Calculated results with some random noise added

| Formula | Symmetry | Case | Theory | Remark | Result |
|---|---|---|---|---|---|
| ferroelectric orthorhombic HfO2 | - | (O_i–O_i) defect complex | approximate HSE06 hybrid DFT | O_i–O_i(-4) may not be converged | binding energy of the complex ((O_i-O_i)^{-4} formed from O_i^{-2} + O_i^{-2}, energy cost of separating the pair) -0.16 eV |
| 4H-SiC | - | nitrogen diffusing interstitially, -1 charge state | approximate HSE06 hybrid DFT | - | (0 0 1) in-plane migration barrier 2.32 eV |
| HfZrO4 | Pc | Al on Zr's site next to N on O's site, an ordered alloy | approximate HSE06 hybrid DFT | the host may rearrange around Al_Zr–N_O(+4); the host may rearrange around N_O(+5); N_O(+5) may not be converged | binding energy of the complex ((Al_Zr-N_O)^{+4} formed from Al_Zr^{-1} + N_O^{+5}, energy cost of separating the pair) 3.19 eV |
| wurtzite GaN | - | gallium-vacancy-assisted migration of gallium-site aluminum, -3 charge state | approximate HSE06 hybrid DFT | - | (0 0 1) in-plane migration barrier 2.37 eV |